These calculated values have been blurred a little, so none is exact.

What does approximate r2SCAN+rVV10 give for the work of separation W_sep of tetragonal YSi₂(001) on an orthorhombic Sr₃As₄(110) substrate (remark: this method failed a lab check: work of separation)? about 0.59 J/m2.
Note on a carbon–silicon defect pair (CO–SiHf) in ordered Hf₀.₅Zr₀.₅O₂ (Pc, no. 7, ordered alloy): metastable E_CBM - E(+3/+2) with approximate HSE06 is 2.36 eV.
Going by approximate PBE0, the E(-2/-4) - E_VBM for a boron–phosphorus defect pair (BSi–PSi) in hafnon (hafnium silicate) (remark: some electrons of B_Si–P_Si(-4) may be the host's own; B_Si–P_Si(-4) may not be converged) should be 6.7 eV.
System: In on Ga's site next to interstitial Li in wurtzite GaN (P63mc); functional: approximate HSE06; association energy for neutral defects (positive means attraction): -0.02 eV.
